Machine-learned estimates follow: all values approximate what the named method would give, and none is a calculation or measurement. Some random noise has been added.

According to ML-estimated HSE06, the defect binding energy (pair and separate parts all uncharged, positive means bound) for LaAlO3 (R-3c) with an extra Mn atom between lattice sites sitting right next to H at a site normally held by O equals 3.9 eV.
Within the ML-estimated HSE06 approximation, the interstitial detachment energy (cost of moving the added interstitial far from the cluster, all species neutral) for interstitial C attached to a monovacancy with three Be substituted in its first shell in Ge takes the value 4.5 eV.
What does ML-estimated HSE06 give for the binding energy (neutral pair relative to its separate neutral parts, positive if bound) of interstitial Hf as a nearest neighbour of a single Y atom replacing Zr in Hf0.5Zr0.5O2 in hafnia's polar orthorhombic form, with Hf and Zr in alternate (001) planes? 5.14 eV.
Density functional theory with ML-estimated HSE06 puts the defect-defect binding energy for substitutional In on the Ge site as a nearest neighbour of the Co_Si substitutional defect in SiGe, ordered as zinc blende (the real alloy is random) (remark: all defects neutral) at about 0.66 eV.
Checked the ML-estimated HSE06 pair binding energy (energy of the isolated neutral defects minus that of the neutral pair) for the first-neighbour pair formed by a substitutional Au atom and substitutional Bi on the Si site in silicon and got about 1.6 eV.
With ML-estimated HSE06, the defect-pair binding energy (all species neutral, positive for attraction) for Cl substituting for Si as a nearest neighbour of a single Zn interstitial in Si is about 2.5 eV.
[ML-estimated r2SCAN] The best-site segregation energy for an interface between TiAl (L10) and Si(110) containing the As-on-Si substitution (remark: an idealized interface) is -1.0 eV.
The segregation energy for a single N interstitial at the junction of NbS and Si(001) (remark: an idealized interface), according to ML-estimated r2SCAN, is -2.3 eV.
For a single Sr atom replacing Al with an extra B atom between lattice sites as its nearest neighbour in AlN (P63mc), the pairing energy (isolated neutral defects minus neutral pair, positive if bound) at the ML-estimated HSE06 level of theory is 5.1 eV.
Within the ML-estimated r2SCAN approximation, the segregation energy per dopant atom for Ni2B (relaxed from COD 1511265) on Si(001) with one B atom in an interstitial position at the interface (remark: an idealized interface) takes the value -3.1 eV.
Our ML-estimated r2SCAN+rVV10 estimate of the work of adhesion (energy per area to part the interface into relaxed surfaces, leaving the impurity where the energy is lower) for Sc(0001) on ζ-Fe2N-type W2C(111) with 10.2 atoms of H per square nanometre between them (remark: this method has passed no lab check, and failed one on pairs that react) is 3.13 J/m2.
For substitutional Sb on the O site and an interstitial B atom on neighbouring sites in hexagonal La2O3, the defect-pair binding energy (all species neutral, positive for attraction) expected from ML-estimated HSE06 is 4.65 eV.
Method: ML-estimated HSE06; property: pairing energy (isolated neutral defects minus neutral pair, positive if bound); structure: substitutional Sr on the In site adjacent to Br occupying one O site in bixbyite In2O3; value: 3.0 eV.
